compound	symmetry	case	theory	result
ordered Hg$_{0.4375}$Cd$_{0.0625}$Zn$_{0.5}$S	P4/mmm, No. 123	-	ML-DFT-r2SCAN	effective mass of holes 0.85 m₀
Ag2SnSe2O	Cmc21	(100) surface, from the bulk band edges	ML-r2SCAN+rVV10	ionization potential 5.49 eV